Predictions of a model fitted to DFT for possibly hypothetical materials (not simulated directly)

Th3Ni3Sb4 (space group I-43d)
functional: ML-r²SCAN+rVV10
predicted band gap: 0.66 eV